Machine-learning estimates, not calculations

Calculations on tetragonal MoSi$_2$ (001)/cubic LiBr (100) with ML-estimated r2SCAN+rVV10 (remark: this method failed a lab check: work of separation) yield an interfacial work of separation of 0.34 J m⁻².